Machine-learning estimates, not calculations

| compound | space group | system | theory | remark | energy of the 0/-1 transition below the conduction band bottom [eV] |
|---|---|---|---|---|---|
| β-Ga2O3 | C2/m | Sc on the Ga site paired with Zn replacing a Ga atom | ML-estimated HSE06 | shallow levels aren't counted | 3.2 |